Surrogate-model predictions

## film of α-W(110) on hexagonal Mo₂GaC(0001)
estimated r²SCAN+rVV10 results
work per unit area to separate the interface into two free surfaces: 6 J m⁻²